Machine-learning estimates, not calculations

When a complex of a substitutional Au impurity and a Cu interstitial defect in diamond cubic silicon (Fd-3m) is calculated with surrogate HSE06 hybrid DFT, the complex binding energy for Au_Si^{×} + Cu_i^{•} -> (Au_Si–Cu_i)^{•} (isolated defects minus complex) is 0.5 eV.
We ran ML-predicted HSE06 hybrid DFT on C on Ga's site next to Hf on Ga's site in wurtzite GaN (P63mc) and found that its complex binding energy for C_Ga^{•} + Hf_Ga^{•} + 2 e⁻ -> (C_Ga–Hf_Ga)^{×} (isolated defects minus complex) is 0.73 eV.
We ran surrogate HSE06 hybrid DFT on a complex of substitutional Ge on the Sn site and substitutional Ge on the Sn site in alpha-tin monoxide (P4/nmm) and found that its complex binding energy for Ge_Sn^{×} + Ge_Sn^{×} -> (Ge_Sn–Ge_Sn)^{×} (isolated defects minus complex) is -0.03 eV.
When a complex of substitutional S on the P site and a missing Ga atom in 3C-gallium phosphide is calculated with ML-HSE06 hybrid DFT, the complex binding energy for S_P^{•} + v_Ga′′′ -> (S_P–v_Ga)′′ (isolated defects minus complex) is 1.77 eV.
We ran surrogate HSE06 hybrid DFT on Be on Al's site next to Se on O's site in α-Al2O3 (R-3c) and found that its complex binding energy for Be_Al′ + Se_O^{×} -> (Be_Al–Se_O)′ (isolated defects minus complex) is 0.68 eV.
When a complex of substitutional Fe on the Si site and substitutional Ga on the O site in disilicon dinitride oxide (Cmc21) is calculated with ML-HSE06 hybrid DFT, the complex binding energy for neutral defects (isolated defects minus complex) is 3.49 eV.
When C on F's site next to Lu on Ca's site in CaF2 (Fm-3m) is calculated with estimated HSE06 hybrid DFT, the complex binding energy for C_F^{•••} + Lu_Ca^{•} -> (C_F–Lu_Ca)^{••••} (isolated defects minus complex) is -1.02 eV.
We ran ML-estimated HSE06 hybrid DFT on a complex of substitutional Cd on the In site and substitutional Ge on the Ga site in IGZO (P2/m) (an ordered alloy) and found that its complex binding energy for Fermi energy at mid-gap (isolated defects minus complex) is 0.36 eV.
We ran ML-predicted HSE06 hybrid DFT on Al on Ga's site next to Fe on Ga's site in beta-Ga2O3 (C2/m) and found that its complex binding energy for Al_Ga^{×} + Fe_Ga^{•} -> (Al_Ga–Fe_Ga)^{•} (isolated defects minus complex) is 0.03 eV.
When F on O's site next to interstitial N in wurtzite BeO (P63mc) is calculated with ML-estimated HSE06 hybrid DFT, the complex binding energy for F_O^{•} + N_i′ -> (F_O–N_i)^{×} (isolated defects minus complex) is 2.2 eV.
We ran surrogate HSE06 hybrid DFT on a complex of substitutional Mg on the Al site and substitutional Mo on the La site in rhombohedral perovskite lanthanum aluminate and found that its complex binding energy for Mg_Al′ + Mo_La^{••} -> (Mg_Al–Mo_La)^{•} (isolated defects minus complex) is 0.58 eV.
We ran ML-predicted HSE06 hybrid DFT on As on Ga's site next to Cl on As's site in zinc-blende GaAs (F-43m) and found that its complex binding energy for Fermi energy at the valence band edge (isolated defects minus complex) is -0.1 eV.
We ran ML-HSE06 hybrid DFT on a complex of substitutional Cl on the O site and substitutional Sc on the Mg site in magnesium oxide (Fm-3m) and found that its complex binding energy for neutral defects (isolated defects minus complex) is 0.7 eV.
When a complex of a Zn-on-S antisite defect and a missing S atom in zinc-blende ZnS (F-43m) is calculated with estimated HSE06 hybrid DFT, the complex binding energy for Fermi energy at the conduction band edge (isolated defects minus complex) is 0.31 eV.
We ran ML-estimated HSE06 hybrid DFT on a complex of substitutional N on the O site and a missing Hf atom in ordered Hf0.5Zr0.5O2 (Pc) (an ordered alloy) and found that its complex binding energy for N_O^{×} + v_Hf′ -> (N_O–v_Hf)′ (isolated defects minus complex) is 3.63 eV.
We ran surrogate HSE06 hybrid DFT on Mg on Ce's site next to a vacancy of Ce in ceria (CeO2) (Fm-3m) and found that its complex binding energy for neutral defects (isolated defects minus complex) is 1.33 eV.
We ran ML-predicted HSE06 hybrid DFT on a complex of substitutional B on the C site and a N interstitial defect in 4H-silicon carbide and found that its complex binding energy for B_C′ + N_i^{•} -> (B_C–N_i)^{×} (isolated defects minus complex) is 1.85 eV.
We ran ML-estimated HSE06 hybrid DFT on a complex of substitutional Fe on the Mo site and substitutional Mg on the Mo site in 2H-molybdenum disulfide and found that its complex binding energy for Fe_Mo^{×} + Mg_Mo^{×} -> (Fe_Mo–Mg_Mo)^{×} (isolated defects minus complex) is 0.25 eV.
We ran surrogate HSE06 hybrid DFT on a complex of substitutional S on the O site and substitutional Ta on the Sn site in tetragonal rutile tin dioxide and found that its complex binding energy for S_O^{×} + Ta_Sn^{•} -> (S_O–Ta_Sn)^{•} (isolated defects minus complex) is -0.14 eV.
When a complex of substitutional P on the Ge site and substitutional Se on the Ge site in zinc-blende Si0.5Ge0.5 (an ordered alloy) is calculated with surrogate HSE06 hybrid DFT, the complex binding energy for Fermi energy at mid-gap (isolated defects minus complex) is -0.12 eV.
We ran ML-estimated HSE06 hybrid DFT on a complex of substitutional C on the O site and a Be interstitial defect in bixbyite indium oxide (Ia-3) and found that its complex binding energy for Fermi level at the host's own trapped hole's level (isolated defects minus complex) is -3.1 eV.
When a complex of substitutional Br on the O site and substitutional Nb on the Hf site in o-hafnium oxide (Pca21) is calculated with ML-estimated HSE06 hybrid DFT, the complex binding energy for Br_O′ + Nb_Hf′′′ -> (Br_O–Nb_Hf)′′′′ (isolated defects minus complex) is 1.07 eV.
We ran ML-estimated HSE06 hybrid DFT on Mo on Y's site next to a vacancy of O in cubic Y2O3 (Ia-3) and found that its complex binding energy for Mo_Y^{×} + v_O^{•} -> (Mo_Y–v_O)^{•} (isolated defects minus complex) is 0.72 eV.
When a complex of a Be interstitial defect and the O self-interstitial in quartz (silica) (P3221) is calculated with surrogate HSE06 hybrid DFT, the complex binding energy for Be_i^{×} + O_i′ -> (Be_i–O_i)′ (isolated defects minus complex) is 3.3 eV.
When a complex of substitutional O on the N site and substitutional Y on the Al site in wurtzite aluminum nitride is calculated with ML-HSE06 hybrid DFT, the complex binding energy for Fermi energy at mid-gap (isolated defects minus complex) is 0.54 eV.
When a complex of a substitutional In impurity and a K interstitial defect in α-germanium is calculated with ML-HSE06 hybrid DFT, the complex binding energy for Fermi energy at the valence band edge (isolated defects minus complex) is 0.43 eV.
We ran ML-estimated HSE06 hybrid DFT on Ag on Zr's site next to Sc on Zr's site in monoclinic ZrO2 (P21/c) and found that its complex binding energy for Ag_Zr′′′ + Sc_Zr′ -> (Ag_Zr–Sc_Zr)′′′′ (isolated defects minus complex) is -0.41 eV.
When a complex of substitutional Ta on the Si site and a missing Zr atom in zirconium silicate (I41/amd) is calculated with surrogate HSE06 hybrid DFT, the complex binding energy for Ta_Si^{•} + v_Zr′′ -> (Ta_Si–v_Zr)′ (isolated defects minus complex) is 1.69 eV.
We ran surrogate HSE06 hybrid DFT on Hf on W's site next to O on Se's site in 2H-WSe2 (P63/mmc) and found that its complex binding energy for Hf_W^{×} + O_Se^{×} -> (Hf_W–O_Se)^{×} (isolated defects minus complex) is 0.6 eV.
We ran ML-HSE06 hybrid DFT on a complex of substitutional La on the Hf site and substitutional Nb on the Si site in hafnium silicate (I41/amd) and found that its complex binding energy for Fermi energy at mid-gap (isolated defects minus complex) is 0.44 eV.
We ran ML-predicted HSE06 hybrid DFT on W on Ti's site next to interstitial F in tetragonal SrTiO3 (I4/mcm) and found that its complex binding energy for W_Ti^{••} + F_i^{×} -> (W_Ti–F_i)^{••} (isolated defects minus complex) is -0.1 eV.
We ran surrogate HSE06 hybrid DFT on a complex of substitutional N on the O site and a Cl interstitial defect in hexagonal germanium dioxide and found that its complex binding energy for N_O′ + Cl_i^{×} -> (N_O–Cl_i)′ (isolated defects minus complex) is 0.99 eV.